Estimates from a network trained on simulations (not calculations):

At the ML-r2SCAN+rVV10 level, the (001) surface of PbTb2Te4 (P2/m) (remark: 4f levels left out) shows an ionization energy of 4.6 eV.
According to ML-r2SCAN meta-GGA, the (1 0 0) surface of GaYO₃ (C2/m) has an ionization energy of 6.6 eV.
At the ML-r2SCAN+rVV10 level, the (1 1 0) surface of Tl₃AgSe₂ (P2₁/c) shows an ionization energy of 4.4 eV.
According to ML-r2SCAN meta-GGA, the (0 0 1) surface of Ag₇Hg(PO₄)(SeO₄)Te₂ (P2₁) has an ionization energy of 5.8 eV.
At the ML-r2SCAN+rVV10 level, the (1 1 1) surface of Ba₄Cd₃HgPo₆Te₂ (C2/c) shows an ionization energy of 4.6 eV.
According to ML-r2SCAN meta-GGA, the (1 3 0) surface of B₄N (Cmc2₁) has an ionization energy of 5.4 eV.
At the ML-r2SCAN meta-GGA level, the (1 1 0) surface of Ra₂ZnTi₂O₇ (I4/mmm) shows an ionization energy of 5.4 eV.
According to ML-r2SCAN meta-GGA, the (01-2) surface of C18H14N4O6Zn (P-1) has an ionization energy of 6.0 eV.